# Output of a DFT surrogate (not calculations)

We ran ML-r2SCAN+rVV10 shifted to the HSE06 gap on Se16H12F3NO2 (P-1) and found that its optical anisotropy Δn in the long-wavelength limit is 0.33.